Surrogate-model predictions for known or invented materials (not calculations).

Calculations on an a-Zr₀.₉Si₀.₁O₂/MoS₂ monolayer gate stack with ML-r2SCAN with hybrid band edges (remark: a learned potential made the glass; this method failed a lab check) yield an electron barrier of 1.89 eV.